At the ML-r2SCAN+rVV10 level, amorphous Hf0.83Sc0.17O1.92 (remark: a learned potential made the glass) shows a Young's modulus E of 149 GPa. At the ML-r2SCAN+rVV10 level, orthorhombic TiAg2Cs2Se4 [No. 21] shows a G of 14.0 GPa. At the ML-r2SCANh level, triclinic Pb2HIO6 [No. 1] (remark: without LO-TO splitting) shows a maximum zone-center phonon frequency (no LO-TO splitting) of 2641 cm-1. At the ML-HSE06+SOC level, the Cd0.625Zn0.375S–Ge0.84375Si0.15625 heterointerface, pseudomorphic on Si0.96875Sn0.03125(001) (remark: this method failed a lab check) shows a VBO (Zn0.375Cd0.625S relative to Si0.15625Ge0.84375) of -1.87 eV. According to ML-r2SCAN meta-GGA, orthorhombic PtPd2Mg [No. 63] has a ΔE_f of -0.49 eV/atom. According to ML-r2SCAN with HSE06 band edges, a Dy-on-Pt substitution in orthorhombic PtF4 [Fdd2, #43] (growth conditions most conducive to defect formation) (remark: further charges may be stable) has a formation energy (E_F = E_g/2) of 2.22 eV. At the ML-HSE06+D3 level, Cu2TiSe3 [C2/m] (remark: without LO-TO splitting) shows a maximum zone-center phonon frequency (no LO-TO splitting) of 329 cm-1. At the ML-r2SCAN meta-GGA level, the (110) facet of orthorhombic W2CrN3 [No. 63] shows a S adsorption energy (r2SCAN) of -2.18 eV. At the ML-r2SCAN with HSE06 band edges level, the Si_Mn defect in rhombohedral Fe3MnS8 [No. 148] (under the most favorable growth conditions for the defect) (remark: further charges may be stable) shows a formation energy (E_F = E_g/2) of 0.79 eV. At the ML-r2SCAN meta-GGA level, amorphous Pb0.61Al0.39O1.2 (remark: a learned potential made the glass) shows an estimated electronic gap counting tail states of 2.32 eV. At the ML-r2SCAN and r2SCAN+rVV10 level, BaCaZnAs2 [Cmc21] shows a high-frequency dielectric constant ε_∞ of 9.5. According to an ML model of a learned potential, amorphous S0.73Ge0.24Sb0.03 has a mass density ρ_m of 2.42 g/cc.